Estimates from a network trained on simulations for real and hypothetical materials (not first-principles results).

Formula  Symmetry  Case  Theory  Remark  Result
Mg12H24HgRe2O6  C2/m  -  ML-r²SCAN+rVV10  -  hole eff. mass 5.2 m_e
Ca3Mg3Te2Se4  P3m1  (01-12) surface  ML-r²SCAN+rVV10  -  IP 4.83 eV
orthorhombic Ga2 Mg1 N4 Si1(230)  Pmn2_1, orthorhombic  -  ML-r²SCAN  -  surface energy 1.95 J/m2
amorphous SiO2/HfO2 with a mixed-oxide dipole layer (75% Nb, 25% Ti)  -  -  ML-r²SCAN  a learned potential made the glass; this method failed a lab check; the HfO2 is largely crystalline  threshold voltage shift ΔVth -0.199 V
Y0.72Zr0.18P0.1O1.69 glass  -  -  ML-r²SCAN+rVV10  a learned potential made the glass  density 5.00 g/cm3
AlAs1−xPx (x = 0.9375)/AlAs heterostructure on a (110) InAs substrate  -  -  ML-HSE06 with spin–orbit coupling  this method failed a lab check  valence band offset (first layer relative to the second layer) -0.17 eV
rhombohedral Cl1 H1 Hf1 Te1  R3m, rhombohedral  -  ML-r²SCAN+rVV10  -  electron effective mass m* 0.74 m_e
InGaAs2 (110) contacted by MoNi4  -  -  ML-r²SCAN  -  interfacial energy per unit area (γ_int) 0.78 J/m2
CaAl4S7  Pmn21  -  ML-r²SCAN  -  hole eff. mass 3.4 m_e
orthorhombic I6 Na2 Te1(100)  Fddd, orthorhombic  -  ML-r²SCAN  -  IP 6.48 eV
SrTiO3/KTaxSb1−xO3 (x = 0.75) heterostructure on a (001) LSAT substrate  -  -  an ML model of a dielectric-dependent hybrid with spin–orbit coupling  this method failed a lab check  valence band offset (first layer relative to the second layer) 0.74 eV
amorphous Si92Mo8 oxynitride with 37% N  -  -  ML-r²SCAN+rVV10  a learned potential made the glass  density 2.87 g/cm3